Estimates for ideal, clean interfaces

I4/mmm HfH2 (112) on a P6_3/mmc Ti2AlN (10-10) substrate by ML-r2SCAN+rVV10 → work of separation 1.64 J/m2